# Neural-network predictions for materials that may not exist

triclinic InNbF6 (P1) was studied in ML-HSE06, where its high-frequency dielectric constant equals 2.6.
hexagonal Ti3FeNi2Al3 (P-62m) was studied in ML-r2SCAN, where its estimated VBM–CBM gap equals 0.0 eV.
Within ML-HSE06, C15H9Br3N2O4S (P-1) is found to have a high-frequency dielectric constant of 3.1.
Within ML-r2SCAN, a neutral O vacancy in triclinic Sr7LaMnTa15O48 (P1) (μ_O at the O-rich limit) is found to have an E_f of 2.9 eV.